Machine-learning estimates, not calculations

Task: estimate the ML-predicted r²SCAN+rVV10 result for P-43m Cu3NbS4(100) on I-42m Cu2WS4(001).
Answer: work per unit area to separate the interface into two free surfaces 0.66 J m⁻²

Q: What does ML-predicted r²SCAN+rVV10 give for Rh(001) on OsB2(110) (ruthenium diboride structure) (remark: this method has passed no lab check, and failed one on pairs that react)?
A: The reversible work per unit area to separate the interface into two free surfaces is 4.81 J m⁻².

Task: estimate the ML-predicted r²SCAN+rVV10 result for hexagonal Nb2AlC(0001) on top of trigonal Ti6O(10-10).
Answer: work per unit area to separate the interface into two free surfaces 4.32 J m⁻²

Task: estimate the ML-predicted r²SCAN+rVV10 result for orthorhombic PdP2O6(010) on top of orthorhombic Ca2SiO4(100).
Answer: work per unit area to separate the interface into two free surfaces 0.54 J m⁻²

Task: estimate the ML-predicted r²SCAN+rVV10 result for P63/mmc Er(10-10) on Pm-3m ScAl3(100).
Answer: work per unit area to separate the interface into two free surfaces 2.63 J m⁻²

Q: What does ML-predicted r²SCAN+rVV10 give for Fd-3m ZnCr2O4(110) on P21/m TiS3(001)?
A: The work per unit area to separate the interface into two free surfaces is 0.42 J m⁻².

Q: What does ML-predicted r²SCAN+rVV10 give for hexagonal Zr(0001) on top of cubic Mo(110)?
A: The work per unit area to separate the interface into two free surfaces is 4.62 J m⁻².

Q: What does ML-predicted r²SCAN+rVV10 give for monoclinic Pt3Si(10-1) on top of hexagonal LaCu2(10-11)?
A: The work per unit area to separate the interface into two free surfaces is 3.32 J m⁻².